{"formula": "BaMg3Ga2", "sg": "Immm", "xc": "ML-DFT-r2SCAN", "shear elastic modulus [GPa]": 28.2}
{"formula": "GaHg2Cl3F2", "sg": "P-421m", "xc": "ML-r2SCAN+rVV10", "shear elastic modulus [GPa]": 9.6}
{"formula": "Sc2Cu4GaGe3", "sg": "P-4m2", "xc": "ML-DFT-r2SCAN", "shear elastic modulus [GPa]": 45.9}
{"formula": "Ni3B7O13I", "sg": "F-43c", "xc": "ML-r2SCAN+U", "shear elastic modulus [GPa]": 103}
{"formula": "W4O11", "sg": "Pmna", "xc": "ML-DFT-r2SCAN", "shear elastic modulus [GPa]": 81}
{"formula": "Li4Ca3Ag4", "sg": "Immm", "xc": "ML-DFT-r2SCAN", "shear elastic modulus [GPa]": 12.3}
{"formula": "AgHfF4", "sg": "Pbcn", "xc": "ML-r2SCAN+U", "shear elastic modulus [GPa]": 15.6}
{"formula": "Sc4RhCu2Mg", "sg": "R-3m", "xc": "ML-DFT-r2SCAN", "shear elastic modulus [GPa]": 36.1}